Estimated by a model fitted to DFT

Calculations on Au (110) (Fm-3m) covered by Pd₅B₂ (100) (C2/c) with ML-estimated r²SCAN+rVV10 yield a work of separation of 2.69 J/m².
With ML-estimated r²SCAN+rVV10, we obtain for I4/mmm Sr4As2O(001) on I41/a SrMoO4(101) a work of separation of 0.9 J/m².